Estimates from a network trained on simulations for possibly hypothetical materials (not first-principles results):

We ran ML-r2SCAN and r2SCAN+rVV10 on Si3Sn6Ir2Pt4Se9 (space group R-3, #148) and found that its electronic part of the relative permittivity (εel) is 17.2. When Ni(001) on BN(110) (zinc blende structure) is calculated with ML-r2SCAN+rVV10 with HSE06 band edges, the electron injection barrier is 3.15 eV. When Ga(010) on C(111) (diamond structure) is calculated with ML-r2SCAN+rVV10 (remark: this method failed a lab check), the reversible work per unit area to separate the interface into two free surfaces is 0.82 J m⁻². We ran ML-r²SCAN on Ru as a dilute alloying solute in Sn (space group I4_1/amd, #141) and found that its E_sol relative to the pure solute element is 0.96 eV. We ran ML-r2SCAN+rVV10 on amorphous Si0.52Hf0.29Ge0.19O2 (remark: a learned potential made the glass) and found that its ρ is 4.29 g/cm^3. When a Po_Se center in PoSe (space group R3m, #160) is calculated with ML-HSE06 (remark: further charges may be stable), the (0/-1) acceptor level above the valence band is 0.64 eV. We ran ML-r²SCAN on a stack with a mixed oxide of beryllium (75%) and europium (25%) between amorphous SiO2 and amorphous HfO2 (remark: a learned potential made the glass; this method failed a lab check; the HfO2 is largely crystalline) and found that its threshold voltage shift is -0.065 V. When the (102) facet of Sr2CuScO4 (space group P4/mmm, #123) is calculated with ML-r2SCAN+U+rVV10, the ionization potential (IP) is 4.22 eV. When RbSnBr2F (space group P21/m) is calculated with ML-r2SCAN+rVV10, the conduction-band effective mass is 0.66 m0. We ran ML-r2SCAN+rVV10 on a two-layer NaOH slab (remark: this method failed a lab check) and found that its energy per unit area required to separate the layers is 0.379 J m⁻². When the Ti(10-11)/ML Bi2Te3 contact is calculated with ML-r2SCAN+rVV10 with HSE06 band edges (remark: this method failed a lab check), the electron injection barrier is -0.61 eV. When the (110) surface of NaGaP2S6 (space group Fdd2) (from the bulk band edges) is calculated with ML-HSE06, the ionization potential (IP) is 7.19 eV. We ran ML-r2SCAN with HSE06 band edges on Cu3Se2 on 4H-SiC(000-1) (remark: this method failed a lab check) and found that its electron injection barrier is 1.78 eV. When In0.1875Al0.125Ga0.6875As/AlAs0.1875Sb0.8125 on GaAs(001) is calculated with ML-HSE06+SOC (remark: this method failed a lab check), the CBO (AlAs0.1875Sb0.8125 relative to In0.1875Al0.125Ga0.6875As) is 0.08 eV. When Nb3Au2 on InGaAs2(001) is calculated with ML-r2SCAN with HSE06 band edges (remark: this method failed a lab check), the electron injection barrier is -0.07 eV. When OF4 (space group P2_1/c, #14) is calculated with ML-HSE06, the electronic part of the relative permittivity (εel) is 2.20.